Approximate values from a learned model for materials that may not exist (not simulated directly).

With ML-r²SCAN+D3, we obtain for a-GeSiTe (atomic ratio Ge:Si:Te = 11:30:59) (remark: a learned potential made the glass) a formation energy E_f of 0.03 eV/atom.
Calculations on the Gd_Ru–Ru_Gd double antisite in Ru2GdP2 in I4/mmm, tetragonal (charge: 0) with ML-DFT (r2SCAN) yield an E_f (close antisite pair) of 5.45 eV.
Calculations on the (011) face of SrBr2 in Pbca, orthorhombic with ML-DFT (r2SCAN) yield an ionization potential of 7.10 eV.
With ML-r²SCAN with HSE06's shift, we obtain for a-InAsSe (atomic ratio In:As:Se = 3:22:75) (remark: a learned potential made the glass; this method failed a lab check) a predicted Tauc gap energy ET of 1.48 eV.